Properties predicted by machine learning for real and hypothetical materials (not calculations)

- LiHfZrN3 [Cmcm, No. 63]: ML-r²SCAN predicted energy gap 1.0 eV
- CuMg4O5 [C2/m, No. 12]: ML-r2SCAN+U predicted energy gap 1.8 eV